Output of a DFT surrogate for materials that may not exist:

ML-r²SCAN gives Ca$_3$SO$_6$ (space group P$\bar{1}$, #2) a hole mass of 4.8 m_e.